Estimates, from a fitted model

Columns: ML-estimated band gap [electron volts]; ML-estimated Debye temperature [K]; ML-estimated coefficient of linear thermal expansion [ppm/K]
Sb8I1.3Br0.7O11 is 2.7 216 17.5
PrSm3S6 is 2.1 286 12.2
MgLa0.2Y1.8Se4 is 2.5 232 8.7
Lu0.86Yb0.14VO4 is 3.8 407 4.2
orthorhombic RbC7.2S0.8 (Fddd) is 2.6 372 21.1
Co2ZnSnO3S is 1.6 316 9.5
Ni0.3Zn0.8Ga1.8Ge0.1O4 is 4.1 532 8.5
monoclinic KEuGeO4 (P2_1) is 3.2 322 12.2
CsErZn0.95Cd0.05Se3 is 2.5 178 20.1
Pb0.93Ge0.07S is 0.62 188 20.3
La2Gd4O9 is 5.4 369 11.4
Yb0.9Na0.1H2 is 1.7 304 21.6
Ge0.05Te0.2Pb0.8Se0.95 is 0.40 155 17.8
EuCu2GeO4 is 2.1 320 10.0
Ag0.08Cu1.92Cl2O is 1.8 223 16.4
K2Mg3Se4 is 3.6 233 20.4
Tl2SnP0.08As1.92Se6 is 1.2 146 18.4
Tl0.97Cs0.03Cl is 3.4 136 33.3
Li2ZnSiS4 is 4.0 373 10.7
monoclinic Tm2GeS5 (P2/m) is 2.3 287 10.8
ScBTeO6 is 4.2 580 5.5
Cu1.9EuSnAg0.1Se4 is 1.6 200 11.1
Tb0.2Tm0.8SbO4 is 4.2 426 6.9
Cd3In2S6 is 2.5 216 8.7